compound  functional  remark  energy of formation from the elements [eV/atom]
amorphous Y37Ge32Hf31 oxide  ML-r2SCAN+rVV10  a learned potential made the glass  -3.14